ML-r²SCAN predicts that the (0001) surface of NiIn2 (P63/mmc) has a WF of 4.0 eV.